All values below are estimates from a machine-learned model of what the named method would give, not calculations or measurements. Some random noise has been added.

The minimum segregation energy (interface minus semiconductor interior, at the most favourable site) that ML-estimated r2SCAN assigns to an extra O atom between lattice sites at the junction of amorphous Ga2O3 and Si3Ge(001) (remark: an idealized interface; a learned potential made the glass) is -1.02 eV.
Evaluating the work of adhesion (energy per area to part the interface into relaxed surfaces, leaving the impurity where the energy is lower) for the Mg(0001)/TiC(001) (rock salt structure) stack with O at 1.17 monolayer coverage between the layers (remark: not checked against measurements) with ML-estimated r2SCAN gives 0.2 J/m2.
Density functional theory with ML-estimated r2SCAN puts the minimum segregation energy (interface minus semiconductor interior, at the most favourable site) for an interface between NiAs2 and Si(001) containing In at a site normally held by Si (remark: an idealized interface) at -1.02 eV.
Within ML-estimated HSE06, the trap binding energy (last interstitial only, all species neutral, positive if trapped) for one vanadium atom in an interstitial position added to a cluster of one Se substituted next to a vacancy in Ge (Fd-3m) comes to 3.2 eV.
As for one Ru atom in an interstitial position at the interface of Ti2In5 on Si(111) (remark: an idealized interface), the dopant segregation energy (best interface site relative to the semiconductor interior, negative if the interface is preferred) with ML-estimated r2SCAN comes out at -2.1 eV.
Applied to a complex of a vacancy left by a missing O atom and Ni at a site normally held by Hf at nearest-neighbour separation in polar orthorhombic HfO2, ML-estimated HSE06 gives the binding energy (separated minus paired, all defects neutral) as about 5.0 eV.
We consider the Zn_Ge substitutional defect paired with an interstitial Al atom at nearest-neighbour distance in germanium, for which the ML-estimated HSE06 binding energy (cost of moving the two defects far apart, all species neutral) is about 2.04 eV.
Next is C on the B sublattice as a nearest neighbour of an interstitial Cr atom in BAs, where ML-estimated HSE06 puts the binding energy (cost of moving the two defects far apart, all species neutral) at 0.33 eV.
The table lists the ML-estimated r2SCAN separation energy per unit area (after relaxation, impurity kept on the side that minimizes the energy) for In(101)/N-ended tungsten carbide-type TaN(0001) with S at a coverage of 0.43 ML between film and substrate (remark: not checked against measurements) as about 1.05 J/m².
With exchange and correlation described by ML-estimated r2SCAN+rVV10, the impurity-modified work of separation for the interface between W(110) and MgO(110) (rock salt structure) containing 1.3e15 Mg atoms per square centimetre (remark: this method failed a lab check: a work of adhesion's change between two substrates) is 2.0 J/m².
Method: ML-estimated HSE06; property: neutral-pair binding energy; structure: SiGe containing a vacancy left by a missing Si atom and the Ni-on-Si substitution as nearest neighbours; value: 0.5 eV.
In ML-estimated HSE06, the overall binding energy associated with a vacancy decorated with three Se and one In on adjacent substitutional sites in Ge (remark: all defects neutral) is 7.1 eV.
